Estimates, from a fitted model

# ML-estimated forbidden gap [eV]; ML-estimated coefficient of thermal conductivity [W/(m K)]
Sr3SnSb2Se8: 0.92 0.45
Co3Sb6S10I: 1.13 1.2
CuI4O8: 2.21 1.5
FeGa2.8Al0.2: 0.40 5.1
GaSe0.8Te0.2: 1.86 7.4
Ti3Bi2Yb2O12 [Fmm2, orthorhombic]: 3.32 1.9
SrTi0.96Sn0.04O3: 3.22 8
Zn0.63Co0.37O: 2.94 7.6
Eu2HoNbO6: 1.88 2.0
InAg3Se3: 0.97 0.30
SmB4Mo: 0.37 12
Sm0.9Nd0.1CuW2O8: 2.25 1.8
B0.3Sb0.7AsSe4: 1.42 0.8
AlCsHgS3: 3.04 0.51
Sr2Sb2Se3.5O3.5: 1.81 1.3
AgLaSe2: 1.74 0.9